{"formula": "In2(GeO3)3", "sg": "Cm, No. 8", "xc": "ML-r²SCAN", "remark": "without LO-TO splitting", "highest-frequency Γ mode without LO–TO splitting [cm^-1]": 838}
{"formula": "Ga5O8", "sg": "C2/m", "xc": "ML-r2SCAN+U", "remark": "without LO-TO splitting", "highest-frequency Γ mode without LO–TO splitting [cm^-1]": 797}
{"formula": "BaGe11Al4O16F4", "sg": "P422, No. 89", "xc": "ML-r²SCAN", "remark": "without LO-TO splitting", "highest-frequency Γ mode without LO–TO splitting [cm^-1]": 864}
{"formula": "CaAgB3S6", "sg": "P1, No. 1", "xc": "ML-r²SCAN", "remark": "without LO-TO splitting", "highest-frequency Γ mode without LO–TO splitting [cm^-1]": 924}
{"formula": "Li7MgGa3Al4O15", "sg": "C2/m, No. 12", "xc": "ML-r2SCANh", "remark": "without LO-TO splitting", "highest-frequency Γ mode without LO–TO splitting [cm^-1]": 756}
{"formula": "K4BeZn3Br9Cl3", "sg": "P-1, No. 2", "xc": "ML-r2SCAN+rVV10", "remark": "without LO-TO splitting", "highest-frequency Γ mode without LO–TO splitting [cm^-1]": 558}
{"formula": "manganese titanium oxide MnTi2O6", "sg": "P-62c, No. 190", "xc": "ML-PBEsol+U", "remark": "without LO-TO splitting", "highest-frequency Γ mode without LO–TO splitting [cm^-1]": 792}
{"formula": "HgTe5W6Se9", "sg": "Cmc2_1, No. 36", "xc": "ML-r²SCAN", "remark": "without LO-TO splitting", "highest-frequency Γ mode without LO–TO splitting [cm^-1]": 296}